Neural-network predictions for materials that may not exist (not first-principles results):

- Hg6Ge2O7 (space group C2/m, No. 12): ML-r2SCAN meta-GGA static k value 11.9
- Sr2AlInGeO7 (space group Cmc21, No. 36): ML-r2SCAN meta-GGA static k value 10.3
- Ni4TiGeO8 (space group P4/mcc, No. 124): ML-r2SCAN+U and HSE06 static k value 11.6
- ZnBe13S15 (space group P3m1, No. 156): ML-r2SCAN+rVV10 static k value 7.9
- Ti6Te2P6O33 (space group Cmc21, No. 36): ML-HSE06 hybrid DFT static k value 16.2
- Mn2TcGeBO8 (space group P21/m, No. 11): ML-r2SCAN meta-GGA static k value 14.4
- Ba8Hf3Ti5O24 (space group R-3m, No. 166): ML-r2SCAN meta-GGA static k value 55.2
- Ac3La3Y2O12 (space group P-1, No. 2): ML-HSE06 hybrid DFT static k value 23.5
- PbPr2MnS5 (space group I4/mcm, No. 140): ML-r2SCAN and PBEsol+U static k value 38.3
- ordered Hg0.5Zn0.5S (space group P-4m2, No. 115): ML-r2SCAN and PBEsol+U static k value 15.5
- MgSeO4 (space group Cmce, No. 64): ML-r2SCAN meta-GGA static k value 6.7
- CuGaSeS (space group Pmm2, No. 25): ML-r2SCAN and r2SCAN+rVV10 static k value 10.9
- ScB3O6 (space group C2, No. 5): ML-HSE06 hybrid DFT static k value 6.17
- Sc3O4Cl (space group Cmcm, No. 63): ML-r2SCAN meta-GGA static k value 13.4
- Ca2HgSe3 (space group Cc, No. 9): ML-r2SCAN and r2SCAN+rVV10 static k value 9.6
- NaBrV2O4F4 (space group P2/c, No. 13): ML-r2SCAN meta-GGA static k value 8.3
- MgCoMn3O8 (space group C2/m, No. 12): ML-r2SCAN+U and HSE06 static k value 10.8
- Ti3Pd4Sn4 (space group I-42m, No. 121): ML-r2SCAN meta-GGA static k value 28.7
- SrLaMgNbO6 (space group Pc, No. 7): ML-r2SCAN and HSE06 static k value 25.9
- NiP2O6 (space group C2/c, No. 15): ML-r2SCAN and HSE06 static k value 5.57
- MgBeAl2Te5 (space group R3m, No. 160): ML-r2SCAN meta-GGA static k value 9.8
- KCu2MoBr8 (space group P-1, No. 2): ML-r2SCAN+U and HSE06 static k value 7.0
- AgP3O8 (space group C2/m): ML-r2SCAN meta-GGA static k value 6.10
- Mg3Ta4O12F2 (space group P3, No. 143): ML-r2SCAN meta-GGA static k value 27.6